This document contains no calculations or measurements, only machine-learned estimates of what each named method would give. Some random noise has been added.

System: the Ca-on-Ti substitution immediately neighbouring interstitial Ta in TiO2 (P42/mnm) (remark: all defects neutral); functional: estimated HSE06; pair binding energy: 5.3 eV.
For a complex of one Se atom in place of a host P atom and a single Zr atom replacing In at nearest-neighbour separation in zinc-blende InP (remark: all defects neutral), we find the estimated HSE06 binding energy to be 0.5 eV.
Within the estimated r2SCAN approximation, the relaxed work of separation (impurity left on the energetically preferred surface) for an overlayer of RuAl(110) on Mo2C(111) (ζ-Fe2N structure) with an amount of O equivalent to 3/4 ML at the buried interface (remark: not checked against measurements) takes the value 1.7 J/m².
Property: association energy (energy released on pairing, with all species neutral); system: the first-neighbour pair formed by an extra W atom between lattice sites and Bi on the Zn sublattice in ZnSe (F-43m); estimated HSE06 value: about 1.2 eV.
For the Pt-on-Ge substitution next to Pd occupying one Ge site in Ge, estimated HSE06 gives the defect-pair binding energy (all species neutral, positive for attraction) as 0.5 eV.
